Machine-learning estimates, not calculations

1. cubic Ir(111) on top of tetragonal YB4(100): surrogate r2SCAN+rVV10 separation work 3.5 J/m^2
2. cubic K(100) on top of cubic HfN(100): surrogate r2SCAN+rVV10 separation work 0.4 J/m^2
3. hexagonal Mo2GaC(0001) on top of orthorhombic Ta3N5(001): surrogate r2SCAN+rVV10 (remark: this method failed a lab check: work of separation) separation work 3.7 J/m^2
4. P63/mmc Mg(0001) on C2 Ni5Ge3(100): surrogate r2SCAN+rVV10 separation work 2.4 J/m^2
5. I4/mmm In(110) on Fm-3m Rb2O(110): surrogate r2SCAN+rVV10 (remark: this method failed a lab check: work of separation) separation work 1 J/m^2
6. monoclinic PaOBr3(10-1) on top of monoclinic NdS2(100): surrogate r2SCAN+rVV10 separation work 0.5 J/m^2
7. cubic SrTl(110) on top of cubic MgAl2O4(110): surrogate r2SCAN+rVV10 (remark: this method failed a lab check: work of separation) separation work 1.1 J/m^2
8. hexagonal Na3As(0001) on top of rhombohedral BaTiF6(11-20): surrogate r2SCAN+rVV10 separation work 0.6 J/m^2
9. hexagonal Ti2InN(0001) on top of hexagonal YbSi2(10-11): surrogate r2SCAN+rVV10 separation work 3.5 J/m^2
10. cubic TiN(100) on top of cubic Ho2O3(110): surrogate r2SCAN+rVV10 (remark: this method failed a lab check: work of separation) separation work 1.8 J/m^2
11. cubic NdSb(100) on top of cubic V3Ge(100): surrogate r2SCAN+rVV10 separation work 2.6 J/m^2
12. orthorhombic RuP2(010) on top of cubic Mg2GeO4(111): surrogate r2SCAN+rVV10 separation work 2.1 J/m^2